These calculated values have been blurred a little, so none is exact

approximate HSE06 gives a complex of an Au_Si substitution and an indium atom occupying a silicon site in diamond cubic Si a binding energy for Au_Si(+1) + In_Si(0) → Au_Si–In_Si(+1) of 1.92 eV. approximate HSE06 gives a complex of substitutional Be on the C site and Be occupying one C site at nearest-neighbour separation in diamond (C) an energy lowering upon pairing, Be_C(0) + Be_C(0) → Be_C–Be_C(0) of 3.55 eV. approximate HSE06 gives the nearest-neighbour pair of one O atom in place of a host C atom and the N-on-C substitution in beta-SiC a neutral complex dissociation energy of -0.33 eV. approximate r2SCAN predicts that tin migration by the interstitial mechanism in Ga2O3 in C2/m (β-phase, charge +2) has an activation energy for migration (along [0 1 0]) of 1.34 eV.